ML-r²SCAN+rVV10 predicts that a hexagonal Ru(10-10)/cubic GaSb(110) stack (remark: this method failed a lab check) has a work of separation W_sep of 2.93 J/m².

ML-r²SCAN+rVV10 predicts that a cubic NaF(100)/orthorhombic Bi2S3(100) stack (remark: this method failed a lab check) has a work of separation W_sep of 0.20 J/m².

ML-r²SCAN+rVV10 gives a cubic Ir(110)/tetragonal CuGaSe2(101) stack (remark: this method failed a lab check) a work of separation W_sep of 2.45 J/m².

ML-r²SCAN+rVV10 gives a tetragonal CoF2(100)/cubic LaP(100) stack (remark: this method failed a lab check) a work of separation W_sep of 1.04 J/m².

ML-r²SCAN+rVV10 gives an orthorhombic AuSn4(010)/cubic CuS2(100) stack (remark: this method failed a lab check) a work of separation W_sep of 0.77 J/m².

ML-r²SCAN+rVV10 gives a tetragonal CuAu(110)/orthorhombic CaAg(010) stack (remark: this method failed a lab check) a work of separation W_sep of 2.17 J/m².

ML-r²SCAN+rVV10 gives a cubic Ar(100)/orthorhombic Nb5B6(010) stack (remark: this method failed a lab check) a work of separation W_sep of 0.31 J/m².

ML-r²SCAN+rVV10 predicts that Fm-3m Au(111) on Fm-3m SrSe(100) (remark: this method failed a lab check) has a work of separation W_sep of 0.88 J/m².

ML-r²SCAN+rVV10 predicts that a cubic YRh2(100)/orthorhombic CoAsS(010) stack (remark: this method failed a lab check) has a work of separation W_sep of 2.59 J/m².

ML-r²SCAN+rVV10 gives a cubic NiMnSb(110)/orthorhombic Ba5Sb4(100) stack (remark: this method failed a lab check) a work of separation W_sep of 1.49 J/m².

ML-r²SCAN+rVV10 predicts that C2/m Ga2O3(100) on Fm-3m SrF2(111) (remark: this method failed a lab check) has a work of separation W_sep of 0.67 J/m².

ML-r²SCAN+rVV10 gives a tetragonal Zr2Si(001)/hexagonal MoN(10-11) stack (remark: this method failed a lab check) a work of separation W_sep of 4.53 J/m².

ML-r²SCAN+rVV10 predicts that Pm-3m YbHg(111) on R3m RbIO3(11-20) (remark: this method failed a lab check) has a work of separation W_sep of 2.48 J/m².

ML-r²SCAN+rVV10 predicts that a hexagonal La(0001)/tetragonal ZnSnP2(110) stack (remark: this method failed a lab check) has a work of separation W_sep of 2.49 J/m².

ML-r²SCAN+rVV10 predicts that a cubic Rh(111)/hexagonal Li3N(10-10) stack (remark: this method failed a lab check) has a work of separation W_sep of 1.62 J/m².

ML-r²SCAN+rVV10 predicts that a trigonal CaCd2P2(10-11)/tetragonal LaCuOSe(100) stack (remark: this method failed a lab check) has a work of separation W_sep of 0.87 J/m².